Predictions of a model fitted to DFT for materials that may not exist (not simulated directly).

crystal	space group	system	method	remark	transition level above valence band (0/-1) [eV]
monoclinic GeS2	P2_1/c	N(S) defect	ML-r2SCAN with HSE06 band edges	further charges may be stable	1.38
tetragonal ordered ZnSe0.75S0.25	I-42m	F(S) defect	ML-HSE06	further charges may be stable	2.19
Hg3Se2Cl2	I213	N on Se's site	ML-r2SCAN+rVV10 with HSE06 band edges	further charges may be stable	1.64
ZnBeMo2N4	P3m1	Mo on Be's site	ML-HSE06	further charges may be stable	0.91